Approximate values: calculated results with some random noise added.

What does approximate PBE0 give for the binding energy (positive if they attract) (S_O(0) + Li_i(0) → S_O–Li_i(0)) of a Li–S defect pair (Li_{i}–S_{O}) in baddeleyite-type HfO2 (remark: some electrons of S_O–Li_i(0) may be the host's own; a level of S_O–Li_i may be missing)? about 0.57 eV.
For Rh-vacancy-assisted migration of Rh-site Ti in fcc Rh, the vacancy formation energy at the approximate DFT-r2SCAN level of theory is 2.2 eV.
Entry for Pd(100)/1L-TiS3: approximate r2SCAN+rVV10 unrelaxed work of separation = 1.5 J/m².
This section concerns orthorhombic NiSi(001) on a tetragonal FePt(001) substrate, whose work of separation in approximate r2SCAN+rVV10 is about 4.82 J/m².
In the case of the P_Si defect with 1 Ge and 3 Si in its coordination shell at site 3 in plane 5 of the Si0.5Ge0.5/a-Ti0.50(Si,Ge)0.50 junction (wide sample 3), the shift of the electron barrier from approximate r2SCAN (VASP, relaxed, k points: 3) is about -0.41 eV.
In the case of Au-vacancy-assisted migration of Au-site Ag in fcc Au, the solute-vacancy binding energy (positive if they attract) from approximate DFT-r2SCAN is -0.1 eV.
This section concerns a Σ3(111) grain boundary in W with its roomy atom taken out and its tight atom taken out, whose segregation energy per defect in approximate r2SCAN (Ansatz, relaxing) is -3.3 eV.
With the approximate DFT-HSE06 functional, the binding energy (positive if they attract) (between neutral defects) for a Be–B defect pair (Be_{Al}–B_{Al}) in wurtzite AlN works out to about 1.02 eV.
According to approximate DFT-r2SCAN, the segregation energy (from the interior of Al0.25Ga0.75N) for substitutional B on the Al or Ga site at the Al0.25Ga0.75N/GaN(0001) heterointerface (0.71×10¹⁴ atoms/cm²) equals -0.1 eV.
The approximate PBE0 value of the transition level above valence band (+2/+1) for a N–Ca defect pair (N_{O}–Ca_{Zr}) in monoclinic ZrO2 (P21/c) is about 2.08 eV.
The entry for the spinel MgIn2S4(100)/cubic GaP(100) heterojunction records the approximate r2SCAN+rVV10 with HSE06 band edges conduction offset (film less substrate) as -1.75 eV.
Going by approximate r2SCAN (VASP, on a learned potential's structure, coarse mesh), the segregation energy per defect for a Σ11(113) grain boundary in Cu with C in hole 1 and C in hole 3, in a 3-fold cell should be about -0.62 eV.
This section concerns a C–C defect pair (C_{N}–C_{N}) in h-BN (P63/mmc), whose binding energy (positive if they attract) (between neutral defects) in approximate DFT-HSE06 is 0.12 eV.
Method: approximate r2SCAN (VASP, relaxed, k points: 4); property: segregation energy from the bulk; structure: the In_Si defect with 2 Ge and 2 Si in its coordination shell at site 1 in plane 3 of the Si0.5Ge0.5/a-Ti0.50(Si,Ge)0.50 junction (wide sample 1); value: -0.45 eV.
The binding energy (positive if they attract) (between neutral defects) obtained with approximate DFT-HSE06 for a F–F defect pair (F_{i}–F_{i}) in diamond-cubic Ge is 1.2 eV.
